1L-Bi2Te3 in contact with Rh (111) by ML-r²SCAN+rVV10 with HSE06 band edges (remark: this method failed a lab check) -> electron barrier -0.59 eV
Be4NiO5 (space group Pca21), (010) surface by ML-r²SCAN+U -> ionization potential 5.98 eV